compound & functional & remark & n-SBH [eV] \\
\hline
Ru on c-BN(110) & ML-r2SCAN with HSE06 band edges & this method failed a lab check & 3.2 \\
HfNi$_2$Si$_2$/AlGaN$_2$(000-1) Schottky junction & ML-r2SCAN with HSE06 band edges & this method failed a lab check & 1.0 \\
Nb3Ir on diamond(111) & ML-r2SCAN with HSE06 band edges & this method failed a lab check & 4.0 \\
Be4B on Ge(111) & ML-r2SCAN with HSE06 band edges & this method failed a lab check & 0.5 \\
Zr3In on Ge(111) & ML-r2SCAN with HSE06 band edges & this method failed a lab check & 0.5 \\
Hf$_5$Sn$_3$/Ga$_2$AsP(110) Schottky junction & ML-r2SCAN with HSE06 band edges & this method failed a lab check & 1.0 \\
MgIr$_2$/SiGe(110) Schottky junction & ML-r2SCAN with HSE06 band edges & this method failed a lab check & 0.7 \\
V$_3$Sn/AlN(0001) Schottky junction & ML-r2SCAN with HSE06 band edges & this method failed a lab check & 2.2 \\
Sc$_5$Si$_3$/BeTe(110) Schottky junction & ML-r2SCAN with HSE06 band edges & this method failed a lab check & 1.3 \\
HfW$_2$/Ge(110) Schottky junction & ML-r2SCAN with HSE06 band edges & this method failed a lab check & 0.5 \\
RhO$_2$/AlGaN$_2$(0001) Schottky junction & ML-r2SCAN with HSE06 band edges & this method failed a lab check & 1.8 \\
WC/InGaP$_2$(001) Schottky junction & ML-r2SCAN with HSE06 band edges & this method failed a lab check & 0.8 \\